The (5 1 0) face of SnGe<sub>2</sub>Ni<sub>2</sub> (Cmc2<sub>1</sub>) was studied in ML-r²SCAN, where its surface formation energy equals 1.0 J/m2.

The (1 0 5) face of LaCo<sub>2</sub>B<sub>2</sub> (I4/mmm) was studied in ML-r²SCAN, where its surface formation energy equals 1.9 J/m2.